# Output of a DFT surrogate for materials that may not exist (not calculations)

Q: What does ML-r2SCAN+rVV10 with HSE06 band edges give for ML WSi$_2$N$_4$ on a Sn(101) electrode (remark: this method failed a lab check)?
A: The n-type Schottky barrier is 1.09 eV.

Q: What does ML-r2SCAN+rVV10 with HSE06 band edges give for monolayer arsenene on Y(0001) (remark: this method failed a lab check)?
A: The n-type Schottky barrier is 1.11 eV.

Q: What does ML-r2SCAN+rVV10 with HSE06 band edges give for ML BiOBr on a ZrSiTe electrode (remark: this method failed a lab check)?
A: The n-type Schottky barrier is 0.04 eV.

Task: estimate the ML-r2SCAN+rVV10 with HSE06 band edges result for monolayer WSi2N4 on Re(10-10) (remark: this method failed a lab check).
Answer: n-type Schottky barrier 0.76 eV

Q: What does ML-r2SCAN+rVV10 with HSE06 band edges give for ML BiOI on a Rh(100) electrode (remark: this method failed a lab check)?
A: The n-type Schottky barrier is -0.39 eV.

Q: What does ML-r2SCAN+rVV10 with HSE06 band edges give for ML Bi$_2$Se$_3$ on a RuO$_2$(110) electrode (remark: this method failed a lab check)?
A: The n-type Schottky barrier is -0.09 eV.

Task: estimate the ML-r2SCAN+rVV10 with HSE06 band edges result for monolayer ZrSe2 on 1T-TaSe2 (remark: this method failed a lab check).
Answer: n-type Schottky barrier 0.26 eV

Task: estimate the ML-r2SCAN+rVV10 with HSE06 band edges result for ML Bi$_2$Se$_3$ on an Ir(110) electrode (remark: this method failed a lab check).
Answer: n-type Schottky barrier -0.53 eV

Task: estimate the ML-r2SCAN+rVV10 with HSE06 band edges result for monolayer Sb2Te3 on Td-MoTe2 (remark: this method failed a lab check).
Answer: n-type Schottky barrier 0.32 eV

Q: What does ML-r2SCAN+rVV10 with HSE06 band edges give for monolayer MoSSe (Se side down) on HfN(100) (remark: this method failed a lab check)?
A: The n-type Schottky barrier is 0.40 eV.

Task: estimate the ML-r2SCAN+rVV10 with HSE06 band edges result for monolayer HfS2 on Ti(10-11) (remark: this method failed a lab check).
Answer: n-type Schottky barrier 0.54 eV

Task: estimate the ML-r2SCAN+rVV10 with HSE06 band edges result for monolayer GaTe on Ir(110) (remark: this method failed a lab check).
Answer: n-type Schottky barrier 0.85 eV

Task: estimate the ML-r2SCAN+rVV10 with HSE06 band edges result for ML WSi$_2$N$_4$ on a TiTe$_2$ electrode (remark: this method failed a lab check).
Answer: n-type Schottky barrier 2.00 eV

Q: What does ML-r2SCAN+rVV10 with HSE06 band edges give for ML InSe on a NbN(100) electrode (remark: this method failed a lab check)?
A: The n-type Schottky barrier is 0.27 eV.

Q: What does ML-r2SCAN+rVV10 with HSE06 band edges give for ML Bi$_2$Te$_3$ on a Sn(100) electrode (remark: this method failed a lab check)?
A: The n-type Schottky barrier is -0.65 eV.

Task: estimate the ML-r2SCAN+rVV10 with HSE06 band edges result for monolayer α-In2Se3 (octahedral In down) on HfSiS (remark: this method failed a lab check).
Answer: n-type Schottky barrier -0.21 eV

Task: estimate the ML-r2SCAN+rVV10 with HSE06 band edges result for ML MoSSe (Se side down) on a Sc(0001) electrode (remark: this method failed a lab check).
Answer: n-type Schottky barrier 0.68 eV

Task: estimate the ML-r2SCAN+rVV10 with HSE06 band edges result for ML PtS$_2$ on a Mg(0001) electrode (remark: this method failed a lab check).
Answer: n-type Schottky barrier 1.24 eV

Task: estimate the ML-r2SCAN+rVV10 with HSE06 band edges result for monolayer SnO on Ni(111) (remark: this method failed a lab check).
Answer: n-type Schottky barrier 1.67 eV

Task: estimate the ML-r2SCAN+rVV10 with HSE06 band edges result for monolayer Bi2Se3 on Ir(100) (remark: this method failed a lab check).
Answer: n-type Schottky barrier -0.50 eV

Task: estimate the ML-r2SCAN+rVV10 with HSE06 band edges result for ML PtSe$_2$ on a Sb(01$\bar{1}$2) electrode (remark: this method failed a lab check).
Answer: n-type Schottky barrier 0.59 eV

Task: estimate the ML-r2SCAN+rVV10 with HSE06 band edges result for ML α-In$_2$Se$_3$ (octahedral In down) on a Ga(010) electrode (remark: this method failed a lab check).
Answer: n-type Schottky barrier -0.27 eV

Task: estimate the ML-r2SCAN+rVV10 with HSE06 band edges result for monolayer ZrS3 on Os(0001) (remark: this method failed a lab check).
Answer: n-type Schottky barrier 0.14 eV

Task: estimate the ML-r2SCAN+rVV10 with HSE06 band edges result for ML ZrSe$_2$ on a Sb(01$\bar{1}$2) electrode (remark: this method failed a lab check).
Answer: n-type Schottky barrier 0.23 eV

Q: What does ML-r2SCAN+rVV10 with HSE06 band edges give for ML ZrS$_2$ on a Cd(10$\bar{1}$0) electrode (remark: this method failed a lab check)?
A: The n-type Schottky barrier is 0.29 eV.

Task: estimate the ML-r2SCAN+rVV10 with HSE06 band edges result for ML TiS$_3$ on a Rh(111) electrode (remark: this method failed a lab check).
Answer: n-type Schottky barrier 0.21 eV

Q: What does ML-r2SCAN+rVV10 with HSE06 band edges give for ML BiOCl on an Ir(100) electrode (remark: this method failed a lab check)?
A: The n-type Schottky barrier is -0.01 eV.

Task: estimate the ML-r2SCAN+rVV10 with HSE06 band edges result for ML SnSe on a Pd(111) electrode (remark: this method failed a lab check).
Answer: n-type Schottky barrier 0.71 eV

Q: What does ML-r2SCAN+rVV10 with HSE06 band edges give for ML PtS$_2$ on a Pd(111) electrode (remark: this method failed a lab check)?
A: The n-type Schottky barrier is 1.26 eV.

Q: What does ML-r2SCAN+rVV10 with HSE06 band edges give for ML Bi$_2$Te$_3$ on a TaSe$_2$ electrode (remark: this method failed a lab check)?
A: The n-type Schottky barrier is 0.32 eV.

Q: What does ML-r2SCAN+rVV10 with HSE06 band edges give for ML antimonene on a Mo(111) electrode (remark: this method failed a lab check)?
A: The n-type Schottky barrier is 1.03 eV.